ML-r²SCAN gives amorphous Si89Ca11 oxynitride with 5% N (remark: a learned potential made the glass) a static dielectric constant of 5.0.
ML-r²SCAN predicts that amorphous Al72In28 oxide (remark: a learned potential made the glass) has a static dielectric constant of 11.